Surrogate-model predictions for known or invented materials (not first-principles results)

| compound | method | predicted energy gap of In<sub>0.25</sub>Ga<sub>0.75</sub>N [eV] |
|---|---|---|
| In0.25Ga0.75N/Al0.125Ga0.875N on AlN(0001) | ML-HSE06 + spin-orbit coupling | 2.19 |